ML-DFT (r2SCAN) gives Sr₃MgBeZn₃O₈ [Cm] a largest ωLO among the polar modes of 880 1/cm. ML-DFT (r2SCAN) gives NaSiBO₄ [P6₃] a largest ωLO among the polar modes of 1238 1/cm. ML-DFT (r2SCAN) gives CaY₂Ta₂O₉ [Cmc2₁] a largest ωLO among the polar modes of 862 1/cm. ML-r2SCAN+U and HSE06 gives Sr₂CoOF₆ [Cc] a largest ωLO among the polar modes of 966 1/cm. ML-r2SCAN+U and HSE06 predicts that Fr₂CrH₄F₁₀ [P2₁/c] has a largest ωLO among the polar modes of 3235 1/cm. ML-r2SCAN+U and HSE06 predicts that Zn₂CoO₄ [P4₁22] has a largest ωLO among the polar modes of 695 1/cm. ML-r2SCAN and HSE06 gives CaGeRuO₅ [C2/c] a largest ωLO among the polar modes of 851 1/cm. ML-DFT (r2SCAN) gives Ta₂O₅ [C2] a largest ωLO among the polar modes of 906 1/cm. ML-r2SCAN and r2SCAN+rVV10 predicts that Ca₆SbPN₂ [Pm-3m] has a largest ωLO among the polar modes of 468 1/cm. ML-DFT (r2SCAN) gives KCa₃SbO₆ [R-3c] a largest ωLO among the polar modes of 664 1/cm. ML-DFT (r2SCAN) predicts that YMg2Bi3Se8 [P-1] has a largest ωLO among the polar modes of 274 1/cm. ML-DFT (r2SCAN) gives B₂Si₂O₇ [C2/c] a largest ωLO among the polar modes of 1395 1/cm. ML-r2SCAN and HSE06 gives La₃PdAlS₇ [C2] a largest ωLO among the polar modes of 500 1/cm. ML-r2SCAN and r2SCAN+rVV10 gives CsCaBr₃ [Pnma] a largest ωLO among the polar modes of 247 1/cm. ML-r2SCAN+rVV10 and r2SCAN gives Ba₂SrCaSb₂O [Immm] a largest ωLO among the polar modes of 335 1/cm. ML-r2SCAN+rVV10 and r2SCAN predicts that Ba₂Li₆ZnSb₂N₂ [P4/mnc] has a largest ωLO among the polar modes of 570 1/cm. ML-r2SCAN+U and HSE06 gives SrGePtWO₈ [Cm] a largest ωLO among the polar modes of 869 1/cm. ML-r2SCAN and r2SCAN+rVV10 gives Sc2Te2Se [R3m] a largest ωLO among the polar modes of 295 1/cm. ML-r2SCAN+rVV10 and HSE06 predicts that Cs4MnCd3S4O2 [P-1] has a largest ωLO among the polar modes of 525 1/cm. ML-DFT (r2SCAN) predicts that Rb₆CuHgP₂O₁₀ [Cm] has a largest ωLO among the polar modes of 1084 1/cm. ML-DFT (r2SCAN) predicts that Ba₂HoNbO₆ [Cmcm] has a largest ωLO among the polar modes of 752 1/cm. ML-r2SCAN and r2SCAN+rVV10 gives ordered Zn₀.₅Hg₀.₅Si₀.₈₇₅Ge₀.₁₂₅As₂ [P-1] a largest ωLO among the polar modes of 426 1/cm. ML-r2SCAN+rVV10 and r2SCAN gives KSmSiSe₄ [P-6m2] a largest ωLO among the polar modes of 484 1/cm. ML-DFT (r2SCAN) predicts that NbO(PO₄) [P2₁/m] has a largest ωLO among the polar modes of 1255 1/cm. ML-r2SCAN+rVV10 and r2SCAN gives NbOBr3 [C2] a largest ωLO among the polar modes of 829 1/cm. ML-DFT (r2SCAN) gives CdV₂O₆ [C222] a largest ωLO among the polar modes of 1023 1/cm. ML-r2SCAN and HSE06 gives BaCuNp₂O₇ [Cccm] a largest ωLO among the polar modes of 757 1/cm. ML-r2SCAN+U and HSE06 predicts that Ba₄V₂O₉ [Pm-3m] has a largest ωLO among the polar modes of 847 1/cm. ML-r2SCAN+rVV10 and r2SCAN predicts that K₂Sn₂S₃ [C2/c] has a largest ωLO among the polar modes of 334 1/cm. ML-r2SCAN and r2SCAN+rVV10 predicts that Sr₂P₂Se₆ [P2₁/c] has a largest ωLO among the polar modes of 475 1/cm. ML-DFT (r2SCAN) predicts that P₂O₅ [P4₁2₁2] has a largest ωLO among the polar modes of 1369 1/cm. ML-DFT (r2SCAN) predicts that CaY8Cd3Pt4O24 [P21/c] has a largest ωLO among the polar modes of 695 1/cm.